Surrogate-model predictions

formula & space group & system & functional & remark & result \\
\hline
alpha-Al2O3 & R-3c & W on Al's site next to interstitial Be & ML-HSE06 & - & binding energy (positive if they attract) (W_Al(-3) + Be_i(0) → W_Al–Be_i(-3)) 1.89 eV \\
beta-Si3N4 & P63/m & C on Si's site next to In on Si's site & ML-HSE06 & shallow levels aren't counted & transition level above valence band (-1/-3) 4.66 eV \\
cubic indium oxide & - & Ti_In-Sc_In & ML-estimated HSE06 & shallow levels aren't counted & transition level below conduction band (+2/+1) 2.45 eV \\
aluminum arsenide & - & Va_Al-mediated La_Al diffusion, charge state -3 & estimated HSE06 & - & migration barrier 2.34 eV \\
calcium fluoride & Fm-3m & Mn_i-Y_Ca & ML-estimated HSE06 & shallow levels aren't counted & transition level above valence band (+2/+1) 5.73 eV \\
baddeleyite (zirconia) & - & Te_O-N_O & surrogate HSE06 & - & binding energy (positive if they attract) (between neutral defects) 1.03 eV \\
diamond (carbon) & - & Pt_C-P_C & ML-predicted HSE06 & shallow levels aren't counted & transition level below conduction band (+1/0) 3.64 eV \\
romarchite (tin monoxide) & - & Si_Sn-Ga_O & estimated HSE06 & - & binding energy (positive if they attract) (Ga_O(+1) + Si_Sn(0) → Ga_O–Si_Sn(+1)) 0.89 eV \\